Learned estimates of DFT results for real and hypothetical materials (not first-principles results):

At the ML-r2SCAN level, amorphous As65Ta35 oxynitride with 12% N (remark: a learned potential made the glass) shows an energy of formation (E_form) of -2.10 eV atom⁻¹.
According to ML-r2SCAN+D3, a-Si30As31Ga39 (remark: a learned potential made the glass) has an energy of formation (E_form) of -0.40 eV atom⁻¹.
According to ML-r2SCAN, amorphous 71SiO2-20Ta2O5-9La2O3 (mol%) (remark: a learned potential made the glass) has an energy of formation (E_form) of -3.05 eV atom⁻¹.
At the ML-r2SCAN+D3 level, a-Ge16Si20Te55Se9 (remark: a learned potential made the glass) shows an energy of formation (E_form) of 0.00 eV atom⁻¹.
According to ML-r2SCAN, amorphous 56.4Al2O3-25.5Ta2O5-18.2SiO2 (mol%) (remark: a learned potential made the glass) has an energy of formation (E_form) of -3.05 eV atom⁻¹.
At the ML-r2SCAN level, a-La0.65Si0.26Ba0.09O1.114N0.314 (remark: a learned potential made the glass) shows an energy of formation (E_form) of -2.92 eV atom⁻¹.
According to ML-r2SCAN, amorphous 93SiO2-7Sc2O3 (mol%) (remark: a learned potential made the glass) has an energy of formation (E_form) of -2.99 eV atom⁻¹.
At the ML-r2SCAN level, amorphous 92.5SiO2-7.5Y2O3 (mol%) (remark: a learned potential made the glass) shows an energy of formation (E_form) of -3.02 eV atom⁻¹.
According to ML-r2SCAN+D3, a-Si9Ga3Se88 (remark: a learned potential made the glass) has an energy of formation (E_form) of -0.08 eV atom⁻¹.
At the ML-r2SCAN level, amorphous 67.8BaO-21.1SiO2-11.1Al2O3 (mol%) (remark: a learned potential made the glass) shows an energy of formation (E_form) of -3.07 eV atom⁻¹.
At the ML-r2SCAN+D3 level, a-Ge30Se45S25 (remark: a learned potential made the glass) shows an energy of formation (E_form) of -0.19 eV atom⁻¹.
According to ML-r2SCAN+D3, a-As50S50 (remark: a learned potential made the glass) has an energy of formation (E_form) of -0.03 eV atom⁻¹.
According to ML-r2SCAN+D3, a-As13Ge6Te39Se42 (remark: a learned potential made the glass) has an energy of formation (E_form) of 0.03 eV atom⁻¹.
According to ML-r2SCAN, amorphous 33.3Y2O3-41.3SiO2-25.3MgO (mol%) (remark: a learned potential made the glass) has an energy of formation (E_form) of -3.39 eV atom⁻¹.
At the ML-r2SCAN+D3 level, amorphous Ga5As9Se70Te16 (remark: a learned potential made the glass) shows an energy of formation (E_form) of 0.00 eV atom⁻¹.
At the ML-r2SCAN level, amorphous La51As21Si14Ta14 oxide (remark: a learned potential made the glass) shows an energy of formation (E_form) of -3.18 eV atom⁻¹.
At the ML-r2SCAN level, amorphous 32.3Al2O3-42.1SiO2-18Ta2O5-7.5TiO2 (mol%) (remark: a learned potential made the glass) shows an energy of formation (E_form) of -3.01 eV atom⁻¹.
According to ML-r2SCAN+D3, a-As27Ge16Ga13S44 (remark: a learned potential made the glass) has an energy of formation (E_form) of -0.26 eV atom⁻¹.
According to ML-r2SCAN+D3, a-Ge16Si52S32 (remark: a learned potential made the glass) has an energy of formation (E_form) of -0.28 eV atom⁻¹.
At the ML-r2SCAN+D3 level, a-Si52Te4Sb44 (remark: a learned potential made the glass) shows an energy of formation (E_form) of -0.02 eV atom⁻¹.
According to ML-r2SCAN+D3, a-As30Ge70 (remark: a learned potential made the glass) has an energy of formation (E_form) of -0.07 eV atom⁻¹.
At the ML-r2SCAN+D3 level, a-As25Sb17Se58 (remark: a learned potential made the glass) shows an energy of formation (E_form) of -0.08 eV atom⁻¹.
According to ML-r2SCAN+D3, a-Sb15Si5Se80 (remark: a learned potential made the glass) has an energy of formation (E_form) of -0.06 eV atom⁻¹.
According to ML-r2SCAN, amorphous 70.3SiO2-21.6MgO-8.1Sc2O3 (mol%) (remark: a learned potential made the glass) has an energy of formation (E_form) of -3.02 eV atom⁻¹.
According to ML-r2SCAN+D3, a-As52S48 (remark: a learned potential made the glass) has an energy of formation (E_form) of -0.02 eV atom⁻¹.
According to ML-r2SCAN, amorphous As54Ta46 oxide (remark: a learned potential made the glass) has an energy of formation (E_form) of -2.38 eV atom⁻¹.
At the ML-r2SCAN level, amorphous Si71Al24Sr5 oxide (remark: a learned potential made the glass) shows an energy of formation (E_form) of -2.98 eV atom⁻¹.
According to ML-r2SCAN+D3, a-Si6Sb5S89 (remark: a learned potential made the glass) has an energy of formation (E_form) of -0.08 eV atom⁻¹.
According to ML-r2SCAN, amorphous Si66Mg34 oxide (remark: a learned potential made the glass) has an energy of formation (E_form) of -2.91 eV atom⁻¹.
At the ML-r2SCAN level, a-Si0.46Al0.45Ta0.09O0.91N0.607 (remark: a learned potential made the glass) shows an energy of formation (E_form) of -2.18 eV atom⁻¹.
According to ML-r2SCAN+D3, amorphous S44Ge21Ga28Se7 (remark: a learned potential made the glass) has an energy of formation (E_form) of -0.42 eV atom⁻¹.
According to ML-r2SCAN+D3, a-Sb30Si13Se37S20 (remark: a learned potential made the glass) has an energy of formation (E_form) of -0.30 eV atom⁻¹.